formula  space group  method  m*_DOS,h [m0]
monoclinic K₂TiSi₆O₁₅  Cc  ML-DFT-r2SCAN  9
rhombohedral AgSi₂(NbO₄)₃  R3̄c  ML-DFT-r2SCAN  13
cubic Er₂MgS₄  Fd3̄m  ML-r2SCAN+rVV10  2.8
triclinic BaSr₆Mn₇O₁₇  P1  ML-DFT-r2SCAN  5
rhombohedral TlIO₃  R3m  ML-DFT-r2SCAN  2.6
monoclinic C₄H₄O₂N₂  P2₁/c  ML-r2SCAN+rVV10  7
NaCa2Lu3O7  C2/c  ML-DFT-r2SCAN  5
orthorhombic TaC₄N₃  Ima2  ML-r2SCAN+rVV10  3.8
Fr2CaAt2Cl2  I4/mmm  ML-r2SCAN+rVV10  4
rhombohedral Ba₃Mo₂O₆N₂  R3̄m  ML-DFT-r2SCAN  13
cubic Rb₂NaYH₆  Fm3̄m  ML-DFT-r2SCAN  5
tetragonal Na₂CaPaF₈  I4̄m2  ML-DFT-r2SCAN  20